Calculated results with some random noise added

Crystal; Symmetry; System; Functional; Remark; Result
baddeleyite-type hafnium oxide; -; defect pair of a Si-for-Hf substitution and a Si-for-Hf substitution; approximate HSE06; "some electrons of Si_Hf–Si_Hf(-4) may be the host's own; Si_Hf–Si_Hf(-4) may not be converged; some electrons of Si_Hf(-2) may be the host's own"; binding energy (positive if they attract) (Si_Hf(-2) + Si_Hf(-2) → Si_Hf–Si_Hf(-4)) -0.21 eV
ordered Hf₀.₅Zr₀.₅O₂; Pc; defect pair of a La-for-Hf substitution and a Ta-for-Hf substitution, an ordered alloy; approximate HSE06; -; binding energy (positive if they attract) (La_Hf(-1) + Ta_Hf(+1) → La_Hf–Ta_Hf(0)) 0.58 eV
diamond cubic Si; Fd-3m; Sb on Si's site next to interstitial Si; approximate HSE06; -; binding energy (positive if they attract) (Sb_Si(+1) + Si_i(+2) → Sb_Si–Si_i(+3)) -0.73 eV